These calculated values have been blurred a little, so none is exact

We ran approximate DFT-HSE06 on Cl on C's site next to interstitial H in 4H-SiC [P63mc] and found that its complex binding energy (positive if bound) for (Cl_C–H_i) (q = -1) formed from Cl_C (q = 0) + H_i (q = -1) is 1.15 eV.